Approximate values: calculated results with some random noise added.

Question: For Va_Zr-mediated Sc_Zr diffusion in monoclinic ZrO2 (charge state -5) (remark: The guest and the vacancy have formal charges of one sign, so they may repel, and be kept together only by the definition), what is the energy of the highest saddle point for an impurity jump in approximate r²SCAN? Answer: about 2.40 eV.
Based on approximate r²SCAN, the energy of the highest saddle point for an impurity jump for Va_Al-mediated Ge_Al diffusion in θ-Al2O3 (charge state -2) is estimated at 3.48 eV.
Based on approximate HSE06, the energy of the highest saddle point for an impurity jump for Va_O-mediated S_O diffusion in α-quartz SiO2 (charge state 0) (remark: At the highest saddle the closed shell isn't the lowest electronic state) is estimated at 4.37 eV.
Our approximate r²SCAN estimate of the energy of the highest saddle point for an impurity jump for Va_Ge-mediated P_Ge diffusion in diamond-cubic Ge (charge state -2, unpaired electrons: 1) (remark: At the lowest form or the saddle a carrier is only weakly bound, and spreads over much of the supercell) is about 1.1 eV.
For Va_O-mediated S_O diffusion in rutile SnO2 (charge state +2), approximate r²SCAN gives the energy of the highest saddle point for an impurity jump as about 2.07 eV.
The value we adopt for the approximate HSE06 energy of the highest saddle point for an impurity jump of Sn migration by the vacancy mechanism in TiO2 (I41/amd, anatase, on Ti's site, paired with a vacancy of Ti, charge -4) (remark: The r2SCAN search in 96 sites also met a path whose top is at only about 2.1 eV) is about 2.45 eV.
Approximate r²SCAN predicts the energy of the highest saddle point for an impurity jump for Va_Au-mediated Zr_Au diffusion in fcc Au to be 1.0 eV.
